Crystal  Symmetry  Case  Method  Remark  Result
BaMg3W12O40  Pm, #6  -  ML-HSE06, on the structure from r2SCANh  -  electronic contribution to the relative permittivity at the HSE06 level 4.12
Ti2RhIrAs2  Pm, #6  germanium at the arsenic position  ML-r2SCAN with HSE06 band edges  further charges may be stable  ε(0/−) − Ev 0.00 eV
amorphous Ge41Zn32Ga27 oxide  -  -  ML-r2SCAN+rVV10  a learned potential made the glass  formation energy per atom (E_form) -1.77 eV per atom
amorphous (GeO2)0.439(PbO)0.341(La2O3)0.128(Nb2O5)0.091  -  -  ML-r2SCAN with HSE06's shift  a learned potential made the glass; this method failed a lab check  predicted E_Tauc 3.96 eV